Machine-learning estimates for real and hypothetical materials (not calculations):

[ML-r2SCAN shifted to the HSE06 gap] orthorhombic BaCa2MoN4 [Pbca, No. 61]: efficiency of an ideal solar cell 0.5 μm thick by direct absorption = 1.4 %
[ML-r2SCAN+U shifted to the HSE06 gap] monoclinic NaTbCoWO6 [P2_1, No. 4]: efficiency of an ideal solar cell 0.5 μm thick by direct absorption = 0.4 %